LaNbSn3 [Cmmm] / ML-r2SCAN+rVV10 / E_form -0.47 eV/atom
H19C15NO5F4 [I-4] / ML-r2SCAN+rVV10 / m_e* 10.0 m_0
orthorhombic La2SiGe [Amm2, No. 38] / ML-r2SCAN / bulk modulus K 67 GPa
monoclinic Gd12RuNb3O28 [C2, No. 5] / ML-HSE06 / predicted band gap 2.86 eV
Ni3Ge/cadmium selenide (0001) Schottky contact / ML-r2SCAN / interfacial energy 1.07 J m-2
rhombohedral Ba2MgPd [R3m, No. 160] / ML-r2SCAN+rVV10 / bulk modulus K 14.8 GPa
orthorhombic HfGe7O16 [Fmmm, No. 69], oxygen diffusion via vacancies, ion charge: -2, path: the easiest / ML-r2SCAN+U on a learned potential's paths / migration barrier 1.38 eV
rhombohedral Zn3MgS4 [R3m, No. 160] / ML-B3LYP / high-frequency dielectric constant 4.71
orthorhombic AlCrO4F [Ima2, No. 46] / ML-r2SCAN+rVV10 / m_e* 4.9 m_0
cubic Mn (elemental manganese) [P4_132, No. 213], isolated Te impurity / ML-r2SCAN / solution energy referenced to the solute's elemental chemical potential 0.26 eV
triclinic KLi2SiF8 [P-1, No. 2] / ML-r2SCAN / bulk modulus K 29.5 GPa
monoclinic SnSi(AsO4)2 [C2/m, No. 12] / ML-r2SCAN / E_form -1.68 eV/atom
SrDy2O4 [Cmcm] / ML-r2SCAN (remark: without LO-TO splitting) / highest phonon wavenumber at q = 0 (without LO–TO splitting) 598 cm^-1
Ba12In2Te7Se8 [Fm-3m], Te migration by the vacancy mechanism, charge: -2, path: the easiest / ML-HSE06 on a learned potential's paths / migration barrier 1.66 eV
monoclinic K3BAs2 [C2/c, No. 15], germanium on the arsenic site / ML-r2SCAN+rVV10 with HSE06 band edges (remark: further charges may be stable) / (0/-) level relative to the valence band maximum 1.15 eV
Sr23Hf4GeO32 [Cm] / ML-r2SCAN0 / E_form -3.10 eV/atom